{"compound": "rhombohedral AuNiTe2", "space_group": "#166", "method": "ML-r2SCAN+rVV10", "estimated electronic band gap [eV]": 0.00}
{"compound": "monoclinic Pt2TeSe4", "space_group": "#12", "method": "ML-r2SCAN+rVV10", "estimated electronic band gap [eV]": 0.00}
{"compound": "tetragonal Mg5Sc3Ge2B4Mo4", "space_group": "#127", "method": "ML-DFT-r2SCAN", "estimated electronic band gap [eV]": 0.00}
{"compound": "tetragonal Be4O3Se", "space_group": "#115", "method": "ML-r2SCAN+rVV10", "estimated electronic band gap [eV]": 4.01}